# Predictions of a model fitted to DFT for possibly hypothetical materials

ML-r2SCAN meta-GGA run on V-doped Ta at 750 K finished: free energy of segregation to grain boundaries = -0.35 eV
ML-r²SCAN+rVV10 run on Mo(110)/MgSiN2(100) interface (remark: this method failed a lab check) finished: work of separation = 2.71 J/m²
ML-r2SCAN meta-GGA run on calcium nickel oxide (Ca2NiO4) (No. 139), (101) facet finished: work function = 5.15 eV
ML-r2SCAN meta-GGA run on Na2Ca2HgSn2Te6 (R3m) finished: electronic permittivity by r2SCAN = 11.8
ML-HSE06 hybrid DFT run on kesterite Cu2BeSnSe4, Pd_Sn center (remark: further charges may be stable) finished: transition level above valence band (0/-1) = 0.48 eV
ML-r2SCAN meta-GGA run on GdNi3Al9 (R32) finished: estimated band gap = 0.00 eV
ML-r²SCAN+rVV10 run on glassy BHfOx (B:Hf = 63:37) (remark: a learned potential made the glass) finished: density = 5.13 g/cm³
ML-r²SCAN+rVV10 run on LiPdIn2 intermetallic (No. 225), (210) facet finished: surface energy = 1.01 J/m2
ML-r2SCAN meta-GGA run on strontium calcium aluminum nitride (Sr3Ca3Al2N6) (No. 19) (remark: without LO-TO splitting) finished: highest zone-center phonon = 704 cm-1
ML-HSE06 + SOC run on GaAsSb (31.25% Sb)/InGaP (56.25% In) heterojunction, coherently strained to (001)-oriented AlP (remark: this method failed a lab check) finished: hole barrier from the first layer into the second = 0.98 eV
ML-r²SCAN+rVV10 run on Zn(0001)–Bi2Te3 monolayer interface finished: unrelaxed work of separation = 0.45 J/m²
ML-r2SCAN meta-GGA run on Pt (No. 225), dilute solid solution of scandium finished: heat of solution from its element = -4.37 eV
ML-HSE06 on a learned potential's paths run on Cu2SiS3 (No. 36), interstitial Cu diffusion, ion charge: 1, path: the easiest finished: migration barrier = 0.11 eV
ML-r²SCAN+rVV10 run on Td-WTe2–WSi2N4 monolayer interface finished: unrelaxed work of separation = 0.27 J/m²
ML-r2SCAN meta-GGA run on ScGa3 on GaAs(001) finished: interface energy = 0.35 J/m²
ML-r2SCAN meta-GGA run on RbKC4N6 (No. 15) (remark: without LO-TO splitting) finished: highest zone-center phonon = 2246 cm-1
ML-r²SCAN+rVV10 run on glassy indium aluminum gallium oxide (In0.55Al0.25Ga0.2O1.5) (remark: a learned potential made the glass) finished: Young's modulus = 115 GPa
ML-r²SCAN+rVV10 run on As(01-12)–α-In2Se3 monolayer (tetrahedral In down) interface finished: unrelaxed work of separation = 0.28 J/m²
ML-r2SCAN meta-GGA run on CsCu2PS4 (No. 31) finished: electron effective mass = 0.77 m_e
ML-r²SCAN+rVV10 run on glassy InSnSiOx (In:Sn:Si = 60:36:4) (remark: a learned potential made the glass) finished: formation energy = -1.82 eV/atom
ML-GW (G0W0@r²SCAN) run on tin tungsten sulfide (Sn3WS5) (No. 7) finished: estimated band gap = 1.06 eV
ML-r2SCAN meta-GGA run on manganese plutonium oxide (MnPu2O6) (No. 136), (110) facet finished: ionization potential = 5.76 eV
ML-r²SCAN+rVV10 with HSE06 band edges run on NiSi2(111)–WSi2N4 monolayer interface (remark: this method failed a lab check) finished: electron barrier = 1.47 eV
ML-r2SCAN meta-GGA run on lithium niobium oxide (LiNb3O8) (No. 18), Li_Nb–Nb_Li double antisite, charge: 0 finished: energy to exchange two nearby atoms = 1.40 eV
ML-r2SCAN meta-GGA run on MoTa on an a-HfSiO4 substrate, with 4.5 interfacial O atoms per nm² (remark: a learned potential made the glass) finished: unrelaxed work of separation = 1.75 J/m²
ML-r²SCAN+rVV10 run on glassy In-Sn-Zn-O (cation ratio In:Sn:Zn = 62:19:19) (remark: a learned potential made the glass) finished: density = 6.67 g/cm³
ML-r²SCAN with HSE06 band edges run on interface between MoP and InP(110) (remark: this method failed a lab check) finished: electron barrier = 0.26 eV
ML-r²SCANh run on Hg2CdSeS2 (No. 8) finished: static dielectric constant = 16.4
ML-HSE06 hybrid DFT run on barium zirconium oxide (Ba3Zr2O7) (No. 6) finished: electronic permittivity = 4.01
ML-r²SCAN+rVV10 run on hexagonal Ru(0001)/cubic InAs(110) (remark: this method failed a lab check) finished: work of separation = 2.39 J/m²
ML-r²SCAN+rVV10 run on Mg2Ge2As3P (C2) finished: hole mass = 0.39 m_e
an ML model of a dielectric-dependent hybrid + SOC run on β-Al0.5In0.5GaO3/β-AlGaO3 heterojunction, coherently strained to (−201)-oriented β-Ga2O3 (remark: this method failed a lab check) finished: electron barrier from the first layer into the second = 0.73 eV